## R-3c InF3(01-12) on F-43m BN(110)
ML-r2SCAN+rVV10 results
interface dipole: -0.10 eV

## Sr$_{2}$PH (P4/nmm, #129)
ML-r2SCAN with spin–orbit coupling results
valence spin splitting coefficient α: 0.0000 eV Å

## P63cm YInO3(11-20) on Pna21 CdP2(100)
ML-r2SCAN+rVV10 with HSE06 band edges results
conduction offset (film less substrate): -0.81 eV

## ordered Hg$_{0.5}$Zn$_{0.5}$Se (P$\bar{4}$m2, #115)
ML-DFT-r2SCAN results
electron mass (in the ab plane): 0.053 m_e

## B-type pentoxide-structured tantalum pentoxide (100)–potassium(110) interface
ML-r2SCAN+rVV10 results
spacing: 1.86 Å

## Bi$_{2}$TeS$_{2}$ (P4/nmm, #129)
ML-r2SCAN and r2SCAN+rVV10 results
highest polar longitudinal frequency: 278 cm-1

## CuInAlO$_{4}$ (R3m, #160)
ML-r2SCAN+U results
predicted least direct gap: 1.06 eV

## W$_{3}$Co (I4/mmm, #139)
ML-DFT-r2SCAN results
elastic constant (C33): 467 GPa